These calculated values have been blurred a little, so none is exact.

Question: For the O_i-Ti_Hf associate in ferroelectric orthorhombic HfO2, what is the metastable acceptor level (0/-) above Ev in approximate HSE06? Answer: about 3.21 eV.
Going by approximate r2SCAN, the metastable transition level (3-/4-) above Ev for the V_O-Mg_Hf associate in HfO2 (Pca21, No. 29) should be 5.1 eV.
The short answer is that the approximate HSE06 metastable acceptor level (0/-) above Ev for the H_i-La_Zr associate in ordered Hf0.5Zr0.5O2 (Pc, No. 7, ordered arrangement of the alloy atoms) is about 4.78 eV.
Here the metastable donor level (+/0) above Ev for the H_i-Sc_Mg associate in MgO is given by approximate r2SCAN as about 2.5 eV.
We consider N on O's site next to Sb on Sn's site in rutile SnO2 (P42/mnm) (remark: N_O–Sb_Sn(+6) may not be converged; the host may rearrange around N_O–Sb_Sn(+6)), for which the approximate r2SCAN metastable transition level (6+/5+) above Ev is about 0.13 eV.
Approximate HSE06 metastable donor level (+/0) above Ev for the Y_La-Si_La associate in hexagonal La2O3 (P-3m1, No. 164): 4.67 eV.
Checked the approximate r2SCAN metastable acceptor level (0/-) above Ev for the H_i-V_O associate in wurtzite BeO and got 6.36 eV.
Here the metastable transition level (5+/4+) above Ev for C on O's site next to Y on Hf's site in HfO2 (Pca21) (remark: the host may rearrange around C_O–Y_Hf(+5); C_O–Y_Hf(+5) may not be converged) is given by approximate HSE06 as 2.90 eV.
Based on approximate r2SCAN, the metastable double acceptor level (-/2-) above Ev for the H_i-F_i associate in alpha-quartz SiO2 is estimated at 4.6 eV.
Evaluating the metastable double acceptor level (-/2-) above Ev for N on O's site next to O on N's site in Si2N2O (Cmc21) with approximate HSE06 gives about 4.66 eV.
Turning to Cl on O's site next to N on O's site in monoclinic ZrO2 (P21/c) (remark: Cl_O–N_O(+5) may not be converged), the approximate PBE0 metastable transition level (5+/4+) above Ev amounts to about 1.36 eV.
The metastable double acceptor level (-/2-) above Ev that approximate HSE06 assigns to Al on Si's site next to Al on Si's site in ZrSiO4 (I41/amd) is about 0.95 eV.
If approximate r2SCAN is used for the Ti_Ga-C_O associate in monoclinic Ga2O3, the resulting metastable acceptor level (0/-) above Ev is about 2.40 eV.
With exchange and correlation described by approximate HSE06, the metastable donor level (+/0) above Ev for La on Al's site next to Si on Al's site in alpha-Al2O3 (R-3c) is about 7.38 eV.
The table lists the approximate HSE06 metastable acceptor level (0/-) above Ev for F on O's site next to Ge on La's site in hexagonal La2O3 (P-3m1) as about 4.46 eV.
